These calculated values have been blurred a little, so none is exact.

Checked the approximate DFT (r2SCAN) vacancy formation energy E_f for vacancy-assisted diffusion of substitutional Cu on Au sites in fcc gold and got 0.1 eV.
For the vacancy formation energy E_f of vacancy-assisted diffusion of substitutional Au on W sites in bcc tungsten, approximate DFT (r2SCAN) yields 3.7 eV.
For the vacancy formation energy E_f of vacancy-assisted diffusion of substitutional Co on Ir sites in fcc iridium, approximate DFT (r2SCAN) yields 1.54 eV.
[approximate DFT (r2SCAN)] The vacancy formation energy E_f for vacancy-assisted diffusion of substitutional Ge on Cu sites in fcc copper is 1.22 eV.
The approximate DFT (r2SCAN) data give the vacancy formation energy E_f for vacancy-assisted diffusion of substitutional Co on Ni sites in fcc nickel as about 1.27 eV.
For vacancy-assisted diffusion of substitutional Au on Ni sites in fcc nickel, the vacancy formation energy E_f expected from approximate DFT (r2SCAN) is 1.88 eV.
Within the approximate DFT (r2SCAN) approximation, the vacancy formation energy E_f for vacancy-assisted diffusion of substitutional Zn on Ni sites in fcc nickel takes the value about 1.45 eV.
The entry for vacancy-assisted diffusion of substitutional Ge on Rh sites in fcc rhodium records the approximate DFT (r2SCAN) vacancy formation energy E_f as 1.7 eV.
If approximate DFT (r2SCAN) is used for vacancy-assisted diffusion of substitutional In on W sites in bcc tungsten, the resulting vacancy formation energy E_f is 3.89 eV.
